Calculated results with some random noise added

| Formula | Space group | Case | Method | Remark | Result |
|---|---|---|---|---|---|
| diamond cubic Si | Fd-3m | Ga on Si's site next to Pt on Si's site | approximate HSE06 hybrid DFT | - | E_bind for Ga_Si[−] + Pt_Si[0] → (Ga_Si-Pt_Si)[−] (isolated defects minus complex) 0.49 eV |
| alpha-quartz silicon dioxide | P3221, No. 154 | B substitutional on Si next to a B substitutional on Si | approximate HSE06 hybrid DFT | the host may rearrange around B_Si–B_Si(0) | E_bind for B_Si[0] + B_Si[0] → (B_Si-B_Si)[0] (isolated defects minus complex) 1.99 eV |
| C | Fd-3m | As on C's site next to O on C's site | approximate HSE06 hybrid DFT | As_C–O_C(0) has rearranged away from the named sites | E_bind for neutral defects (isolated defects minus complex) 5.14 eV |
| β-gallia | C2/m, No. 12 | interstitial Ge diffusion, q = +2 | approximate HSE06 hybrid DFT | - | migration barrier Em in the [0 1 0] direction 1.17 eV |
| polar orthorhombic hafnium dioxide | Pca21, No. 29 | interstitial H diffusion, q = -1 | approximate HSE06 hybrid DFT | - | migration barrier Em in the [1 0 0] direction 0.59 eV |
| h-BN | P63/mmc | Al on B's site next to a vacancy of N | approximate HSE06 hybrid DFT | Al_B–v_N(-1) has rearranged away from the named sites | E_bind for Al_B[0] + V_N[−] → (Al_B-V_N)[−] (isolated defects minus complex) 3.52 eV |
| gallium(III) nitride | - | B substitutional on Ga next to a C substitutional on Ga | approximate HSE06 hybrid DFT | - | E_bind for neutral defects (isolated defects minus complex) 0.54 eV |
| hexagonal lanthanum(III) oxide | - | O vacancy next to a H interstitial | approximate HSE06 hybrid DFT | the atom fills the vacancy | E_bind for neutral defects (isolated defects minus complex) 2.68 eV |
| alpha-Al2O3 | R-3c | C on Al's site next to Ge on Al's site | approximate HSE06 hybrid DFT | - | E(2+/+) - E_VBM 4.73 eV |
| fluorite-type calcium fluoride | Fm-3m, No. 225 | diffusion of the Li_Ca-V_Ca complex, q = -3 | approximate r2SCAN meta-GGA | The guest and the vacancy have formal charges of one sign, so they may repel, and be kept together only by the definition | migration barrier in all three dimensions 1.48 eV |
| ZrSiO4 | I41/amd | N on O's site next to a vacancy of O | approximate HSE06 hybrid DFT | N_O–v_O(+1) has rearranged away from the named sites | E_CBM - E(+/−) 2.49 eV |
| indium(III) phosphide | - | Cd substitutional on In next to a S substitutional on P | approximate HSE06 hybrid DFT | - | E_bind for EF at the CBM (isolated defects minus complex) 0.48 eV |